Calculated results with some random noise added

Interstitial nitrogen (Nᵢ) diffusion in zinc-blende GaAs [F4̄3m] (1- charge state) was studied in approximate DFT-r2SCAN, where its migration energy (Em) for three-dimensional transport equals 1.68 eV. Within approximate DFT-r2SCAN, vacancy-assisted diffusion of substitutional yttrium on titanium sites in anatase TiO₂ [I4₁/amd] (5- charge state) (remark: The guest and the vacancy have formal charges of one sign, so they may repel, and be kept together only by the definition) is found to have a migration energy barrier along the [0 1 0] direction of 2.24 eV. Within approximate DFT-r2SCAN, Sc migration by the vacancy mechanism in InP [F-43m] (zinc-blende, on In's site, paired with a vacancy of In, charge -3) is found to have a migration energy (Em) for three-dimensional transport of 1.79 eV. Vacancy-assisted diffusion of substitutional phosphorus on silicon sites in fluorite-type NiSi₂ [Fm3̄m] was studied in approximate DFT-r2SCAN, where its migration energy (Em) for three-dimensional transport equals 1.52 eV. Vacancy-assisted diffusion of substitutional tungsten on platinum sites in fcc Pt [Fm3̄m] was studied in approximate DFT-r2SCAN, where its migration energy (Em) for three-dimensional transport equals 2.67 eV. Within approximate DFT-HSE06, interstitial tin (Snᵢ) diffusion in rutile GeO₂ [P4₂/mnm] (2+ charge state) (remark: r2SCAN's barrier changed by -0.31 eV from the smaller supercell to the larger, so it may not be converged in the cell's size; In r2SCAN, at the highest saddle, a mostly filled level lies 0.25 eV above the host's conduction edge, so with that method's gap the defect may not hold this charge there) is found to have a ΔEm for migration in the (0 0 1) plane of 3.56 eV. Interstitial sulfur (Sᵢ) diffusion in wurtzite ZnO [P6₃mc] (neutral charge state) was studied in approximate DFT-HSE06, where its migration energy (Em) for three-dimensional transport equals 0.42 eV. Within approximate DFT-r2SCAN, vacancy-assisted diffusion of substitutional indium on boron sites in zinc-blende BN [F4̄3m] (3- charge state) is found to have a migration energy (Em) for three-dimensional transport of 3.88 eV.